| crystal | space group | functional | real permittivity ε′ at 633 nm |
|---|---|---|---|
| Mg4Au5Ga | P4/mmm | ML-r2SCAN meta-GGA | -29.4 |